Machine-learning estimates, not calculations

1. 4H-silicon carbide, (Te_Si–Pd_C) defect complex: estimated HSE binding energy (positive if they attract) (Pd_C(0) + Te_Si(+2) → Pd_C–Te_Si(+2)) 0.91 eV
2. ordered Hf₀.₅Zr₀.₅O₂ in Pc, (Ta_Hf–Cu_Hf) defect complex, ordered alloy structure: ML-predicted HSE binding energy (positive if they attract) (Cu_Hf(-1) + Ta_Hf(+1) → Cu_Hf–Ta_Hf(0)) 0.45 eV
3. zinc-blende gallium antimonide, (Sr_Ga–K_Ga) defect complex: ML-predicted HSE binding energy (positive if they attract) (K_Ga(0) + Sr_Ga(-1) + h⁺ → K_Ga–Sr_Ga(0)) 0.45 eV
4. rutile SnO2 in P42/mnm, N on O's site next to Ti on Sn's site: ML-estimated HSE binding energy (positive if they attract) (N_O(+2) + Ti_Sn(0) → N_O–Ti_Sn(+2)) 0.79 eV